Q: What does ML-r2SCAN+rVV10 with HSE06 band edges give for the lanthanum gallate (010)/cobalt (0001) interface?
A: The electron barrier is 2.69 eV.

Task: estimate the ML-r2SCAN+rVV10 with HSE06 band edges result for the tetragonal zirconia-structured zirconia (001)/bismuth (0001) interface.
Answer: electron barrier 1.27 eV